Properties predicted by machine learning for possibly hypothetical materials (not first-principles results):

formula & space group & functional & m_h* [mₑ] \\
\hline
B3AsSe2 & P-3m1 & ML-r2SCAN+rVV10 & 0.5 \\
MgB₂S₃O₁₃ & P2₁/m & ML-DFT-r2SCAN & 9 \\
SrNd₂Se₄ & I4̄2d & ML-r2SCAN+rVV10 & 0.9 \\
Ca₇CuZn₈O₁₆ & P1 & ML-DFT-r2SCAN & 10 \\
Cs3KAlRe2N7 & P-3m1 & ML-DFT-r2SCAN & 2.7 \\
Mg3Sc2Zn3As6 & Cmc21 & ML-DFT-r2SCAN & 0.4 \\
Rb₂HgI₂F₂ & C2/m & ML-r2SCAN+rVV10 & 2.0 \\
InCrO₄Cl & C2/m & ML-DFT-r2SCAN & 3 \\
B₁₂H₁₄N₁₀S & P1̄ & ML-r2SCAN+rVV10 & 8 \\
LiCsS₄ & P1 & ML-r2SCAN+rVV10 & 4 \\
Li₈Mn₃Si₃O₁₆ & C2/m & ML-r2SCAN+U & 6 \\
Cs₃Bi₂ScTe₆ & C2/m & ML-r2SCAN+rVV10 & 0.8 \\
WZr2O6 & P42/mnm & ML-r2SCAN+U & 5 \\
C₅H₂BrI₂N & Pnma & ML-r2SCAN+rVV10 & 2.9 \\
N₂Br₂O₄ & P2₁/c & ML-r2SCAN+rVV10 & 4 \\
TlNb₃O₈ & C2/m & ML-r2SCAN+rVV10 & 3 \\